# Neural-network predictions for real and hypothetical materials (not first-principles results)

With ML-r2SCAN, we obtain for Ta8Ti3PtO28 in I-4m2, No. 119 a total infrared intensity of 48618 km/mol.